Surrogate-model predictions for known or invented materials (not calculations).

[an ML model of a dielectric-dependent hybrid + spin-orbit coupling] interface of β-AlIn₀.₅Ga₀.₅O₃ with β-Al₀.₇₅Ga₁.₂₅O₃, (2̄01) orientation, at the in-plane lattice constant of β-Al₀.₇₅In₀.₂₅GaO₃ (remark: this method failed a lab check): ΔE_v (first layer relative to the second layer) = 0.35 eV
[an ML model of a dielectric-dependent hybrid + spin-orbit coupling] interface of SrSn₀.₂₅Ti₀.₇₅O₃ with CaSnO₃, (001) orientation, at the in-plane lattice constant of CaSnO₃ (remark: this method failed a lab check): ΔE_v (first layer relative to the second layer) = 0.78 eV
[an ML model of a dielectric-dependent hybrid + spin-orbit coupling] interface of β-Al₀.₂₅In₀.₂₅Ga₁.₅O₃ with β-Al₁.₅Ga₀.₅O₃, (2̄01) orientation, at the in-plane lattice constant of β-Al₀.₂₅In₀.₂₅Ga₁.₅O₃ (remark: this method failed a lab check): ΔE_v (first layer relative to the second layer) = 0.44 eV
[an ML model of a dielectric-dependent hybrid + spin-orbit coupling] interface of β-Al₀.₇₅Ga₁.₂₅O₃ with β-Al₁.₅Ga₀.₅O₃, (010) orientation, at the in-plane lattice constant of β-Al₀.₂₅Ga₁.₇₅O₃ (remark: this method failed a lab check): ΔE_v (first layer relative to the second layer) = 0.15 eV
[an ML model of a dielectric-dependent hybrid + spin-orbit coupling] interface of β-In₀.₂₅Ga₁.₇₅O₃ with β-Al₁.₂₅In₀.₅Ga₀.₂₅O₃, (001) orientation, at the in-plane lattice constant of β-Al₀.₇₅In₀.₅Ga₀.₇₅O₃ (remark: this method failed a lab check): ΔE_v (first layer relative to the second layer) = 0.19 eV
[an ML model of a dielectric-dependent hybrid + spin-orbit coupling] interface of KTa₀.₇₅Nb₀.₂₅O₃ with PbZrO₃, (001) orientation, at the in-plane lattice constant of SrSnO₃ (remark: this method failed a lab check): ΔE_v (first layer relative to the second layer) = -0.82 eV
[an ML model of a dielectric-dependent hybrid + spin-orbit coupling] interface of β-Al₀.₂₅In₀.₅Ga₁.₂₅O₃ with β-Al₁.₅Ga₀.₅O₃, (010) orientation, at the in-plane lattice constant of β-Ga₂O₃ (remark: this method failed a lab check): ΔE_v (first layer relative to the second layer) = 0.28 eV
[an ML model of a dielectric-dependent hybrid + spin-orbit coupling] interface of β-Al₀.₇₅In₀.₂₅GaO₃ with β-AlGaO₃, (2̄01) orientation, at the in-plane lattice constant of β-Al₀.₇₅Ga₁.₂₅O₃ (remark: this method failed a lab check): ΔE_v (first layer relative to the second layer) = 0.32 eV
[an ML model of a dielectric-dependent hybrid + spin-orbit coupling] interface of β-In₀.₅Ga₁.₅O₃ with β-Al₀.₂₅In₀.₂₅Ga₁.₅O₃, (2̄01) orientation, at the in-plane lattice constant of β-Al₁.₅In₀.₅O₃ (remark: this method failed a lab check): ΔE_v (first layer relative to the second layer) = 0.20 eV
[an ML model of a dielectric-dependent hybrid + spin-orbit coupling] interface of LaScO₃ with Ba₀.₅Ca₀.₅HfO₃, (001) orientation, at the in-plane lattice constant of KSbO₃ (remark: this method failed a lab check): ΔE_v (first layer relative to the second layer) = 0.54 eV
[an ML model of a dielectric-dependent hybrid + spin-orbit coupling] interface of BaTi₀.₅Ge₀.₅O₃ with NaSbO₃, (001) orientation, at the in-plane lattice constant of Sr₀.₅Pb₀.₅Hf₀.₂₅Ti₀.₇₅O₃ (remark: this method failed a lab check): ΔE_v (first layer relative to the second layer) = 0.79 eV
[an ML model of a dielectric-dependent hybrid + spin-orbit coupling] interface of PbZr₀.₂₅Ge₀.₇₅O₃ with AgNbO₃, (001) orientation, at the in-plane lattice constant of LSAT (remark: this method failed a lab check): ΔE_v (first layer relative to the second layer) = -0.21 eV
[an ML model of a dielectric-dependent hybrid + spin-orbit coupling] interface of LaLuO₃ with PbZr₀.₇₅Sn₀.₂₅O₃, (001) orientation, at the in-plane lattice constant of BaSnO₃ (remark: this method failed a lab check): ΔE_v (first layer relative to the second layer) = -0.24 eV
[an ML model of a dielectric-dependent hybrid + spin-orbit coupling] interface of BaTi₀.₇₅Ge₀.₂₅O₃ with LaAl₀.₇₅Y₀.₂₅O₃, (001) orientation, at the in-plane lattice constant of Y₀.₅Bi₀.₅ScO₃ (remark: this method failed a lab check): ΔE_v (first layer relative to the second layer) = 0.13 eV
[an ML model of a dielectric-dependent hybrid + spin-orbit coupling] PbSnO3/KTaO3 on SrTiO3(001) (remark: this method failed a lab check): ΔE_v (first layer relative to the second layer) = 0.75 eV
[an ML model of a dielectric-dependent hybrid + spin-orbit coupling] interface of β-Al₀.₇₅In₀.₅Ga₀.₇₅O₃ with β-In₀.₂₅Ga₁.₇₅O₃, (010) orientation, at the in-plane lattice constant of β-Al₀.₇₅Ga₁.₂₅O₃ (remark: this method failed a lab check): ΔE_v (first layer relative to the second layer) = 0.10 eV
[an ML model of a dielectric-dependent hybrid + spin-orbit coupling] interface of β-In₀.₅Ga₁.₅O₃ with β-Ga₂O₃, (001) orientation, at the in-plane lattice constant of β-Al₀.₅Ga₁.₅O₃ (remark: this method failed a lab check): ΔE_v (first layer relative to the second layer) = 0.17 eV
[an ML model of a dielectric-dependent hybrid + spin-orbit coupling] YInO3/Ba0.5Sr0.5HfO3 on PbSnO3(001) (remark: this method failed a lab check): ΔE_v (first layer relative to the second layer) = 0.62 eV
[an ML model of a dielectric-dependent hybrid + spin-orbit coupling] interface of Sr₀.₅Ca₀.₅Hf₀.₂₅Sn₀.₇₅O₃ with BiScO₃, (001) orientation, at the in-plane lattice constant of BaSnO₃ (remark: this method failed a lab check): ΔE_v (first layer relative to the second layer) = -1.29 eV
[an ML model of a dielectric-dependent hybrid + spin-orbit coupling] β-Al0.5Ga1.5O3/β-Al1.25Ga0.75O3 on β-Al0.75In0.5Ga0.75O3(−201) (remark: this method failed a lab check): ΔE_v (first layer relative to the second layer) = 0.26 eV
[an ML model of a dielectric-dependent hybrid + spin-orbit coupling] interface of β-Al₀.₇₅In₀.₅Ga₀.₇₅O₃ with β-Al₁.₂₅In₀.₅Ga₀.₂₅O₃, (001) orientation, at the in-plane lattice constant of β-Al₀.₇₅Ga₁.₂₅O₃ (remark: this method failed a lab check): ΔE_v (first layer relative to the second layer) = 0.22 eV
[an ML model of a dielectric-dependent hybrid + spin-orbit coupling] interface of β-Al₁.₂₅In₀.₅Ga₀.₂₅O₃ with β-Al₁.₅Ga₀.₅O₃, (010) orientation, at the in-plane lattice constant of β-Al₁.₅In₀.₂₅Ga₀.₂₅O₃ (remark: this method failed a lab check): ΔE_v (first layer relative to the second layer) = 0.05 eV
[an ML model of a dielectric-dependent hybrid + spin-orbit coupling] β-Al0.25In0.25Ga1.5O3/β-Al1.5Ga0.5O3 on β-Al1.25In0.5Ga0.25O3(−201) (remark: this method failed a lab check): ΔE_v (first layer relative to the second layer) = 0.46 eV
[an ML model of a dielectric-dependent hybrid + spin-orbit coupling] interface of β-Al₀.₇₅Ga₁.₂₅O₃ with β-Al₁.₅In₀.₅O₃, (2̄01) orientation, at the in-plane lattice constant of β-AlGaO₃ (remark: this method failed a lab check): ΔE_v (first layer relative to the second layer) = -0.16 eV